We used a machine-learned model to estimate what the named method would give for every value below; these are not calculations or measurements. Some random noise has been added.

For the neutral-state binding energy of the nearest-neighbour configuration of an extra N atom between lattice sites and the Si-on-O substitution in InGaZnO4, surrogate HSE06 yields about 5.94 eV.
The surrogate HSE06 functional places the pair dissociation energy (energy needed to split the neutral pair into isolated neutral defects) for C on the S sublattice immediately neighbouring Fe substituting for W in bulk 2H-WS2 at 1.1 eV.
The surrogate HSE06 result for the complex binding energy (sum of the two neutral formation energies minus that of the neutral pair) of one Zn atom in an interstitial position next to the vanadium-on-Si substitution in α-quartz SiO2 is 1.4 eV.
With the surrogate HSE06 functional, the defect-defect binding energy for the Zr interstitial in the first coordination shell of one Cr atom in an interstitial position in SiC (F-43m) (remark: all defects neutral) works out to 2.81 eV.
The predicted pairing energy (isolated neutral defects minus neutral pair, positive if bound) for bulk 2H-WSe2 containing Nb occupying one W site and a single Se vacancy as nearest neighbours, using surrogate HSE06, is about 0.2 eV.
We consider the nearest-neighbour pair of an empty Ga lattice site and a single Au atom replacing Zn in crystalline InGaZnO4, with Ga and Zn ordered in rows, for which the surrogate HSE06 pairing energy (isolated neutral defects minus neutral pair, positive if bound) is 2.1 eV.
